Estimates, from a fitted model

Columns: ML-estimated formation enthalpy [eV/atom]; ML-estimated highest zone-centre phonon frequency [cm⁻¹]
Sr(PCl6)2 = -1.20, 560
ReTi2O6 = -2.65, 780
nickel(II) hydride (NiH2) = 0.01, 1176
EuSi3 = -0.44, 405
Ga4V = -0.17, 321
orthorhombic calcium monophosphide (CaP) [Cmcm] = -1.22, 418
cubic EuO2 [Fm-3m] = -2.88, 482
Nd2Se4O11 = -1.88, 883